Estimates, from a fitted model

Columns: ML-estimated bandgap [eV]; ML-estimated volume per atom [Å³]
InLiSe0.44Te1.56 1.87 30.4
I6K4Pb (space group P4/mnc) 3.18 42.5
Ba5Al2.97Ga0.03F19 10.08 14.57
BeO0.5S0.5 5.22 10.43
CaBa2As2 1.43 34.4
MgAgTe2SF9 3.20 16.84
Tl3.43Au22.57S38 1.17 22.2
Al0.45In0.55As 1.45 25.2
HoCoS3 0.69 17.87
Cs3Nb2SiS11 (space group Cc) 2.08 28.2
K2NbAg2BiS6 1.53 24.5
Li2Zn0.03Cd0.97GeS4 (space group Pmn2_1) 3.18 21.1
Zn2Br0.17NCl0.83 3.19 17.11
AgAl0.04Ga0.96GeS4 2.92 22.0
GaCa2SbS6 2.34 24.0
CsScTe2 1.78 35.9
TmFO 7.12 12.67
K0.11H0.15Mn0.96Sm0.04O2.05 1.27 11.11
LiAlCdF6 8.66 11.42
Te0.9Se0.1 0.47 32.7
Cs2SeI6 1.30 42.6
Ca3EuS4 2.60 24.3
H5C1.8N4.2ICl2 3.53 14.33
SrSn0.75Al0.25O3 4.30 12.68